Machine-learning estimates, not calculations

formula	space group	case	functional	migration barrier [eV]
wurtzite ZnO	-	diffusion of the Fe$_\text{Zn}$-Va$_\text{Zn}$ complex, 1- charge state	ML-predicted r2SCAN meta-GGA	1.12
garnet Al$_5$Y$_3$O$_{12}$	-	Ga$_\text{i}$ migration, 1+ charge state	ML-HSE06 hybrid DFT	0.61
4H-SiC	-	Ru$_\text{i}$ migration, 3+ charge state	ML-estimated r2SCAN meta-GGA	2.77
tetragonal SnO	-	Pd$_\text{i}$ migration, neutral charge state	ML-predicted HSE06 hybrid DFT	0.7
fluorite-type CaF$_2$	-	N$_\text{i}$ migration, 3+ charge state	ML-predicted r2SCAN meta-GGA	1.03
rock salt TaC	-	diffusion of the Se$_\text{Ta}$-Va$_\text{Ta}$ complex	estimated r2SCAN meta-GGA	4.63
anatase TiO$_2$	-	Ta$_\text{i}$ migration, 5+ charge state	ML-predicted r2SCAN meta-GGA	2.32
YF3	Pnma	Sn migration by the interstitial mechanism, orthorhombic, charge +4	ML-predicted r2SCAN meta-GGA	2.12